Estimated by a model fitted to DFT

crystal  symmetry  system  functional  remark  result
m-ZrO2  -  complex of Y on the Zr sublattice and a single N interstitial at nearest-neighbour separation  estimated HSE06  shallow levels aren't counted  +3/+2 thermodynamic level below the CBM 4.96 eV
periclase (MgO)  -  one Co atom in an interstitial position next to a single C atom replacing Mg  estimated HSE06  shallow levels aren't counted  E_C − ε(+5/+4) 5.88 eV
hexagonal La2O3  P-3m1  P on La's site next to Zr on La's site  ML-predicted HSE06  shallow levels aren't counted  energy of the -1/-2 transition below the conduction band bottom 0.66 eV
polar orthorhombic HfO2  -  Ta on Hf's site next to interstitial Mn  ML-predicted HSE06  shallow levels aren't counted  distance of the -3/-4 level below the conduction band 0.68 eV
zinc-blende InP  -  Cu_In-Zn_In pair  estimated HSE06  shallow levels aren't counted  0/-1 thermodynamic level below the CBM 1.15 eV
bixbyite Y2O3  -  vacancy left by a missing O atom next to Cu at a site normally held by Y  ML-estimated HSE06  shallow levels aren't counted  -2/-3 transition level relative to the CBM (downward) 0.1 eV
α-Al2O3  -  complex of Fe substituting for Al and a Si_Al substitution  ML-predicted HSE06  shallow levels aren't counted  charge transition level (+3/+2) below the conduction band minimum 8.05 eV
Hf0.5Zr0.5O2 in hafnia's polar orthorhombic form, with Hf and Zr in alternate (001) planes  -  arsenic atom occupying a zirconium site next to an O_i interstitial  estimated HSE06  shallow levels aren't counted  ε(+2/+1) measured down from the conduction band edge 4.83 eV
bixbyite In2O3  -  complex of a beryllium atom at an interstitial site and interstitial cobalt  ML-predicted HSE06  shallow levels aren't counted  transition level below conduction band (+3/+1) 0.18 eV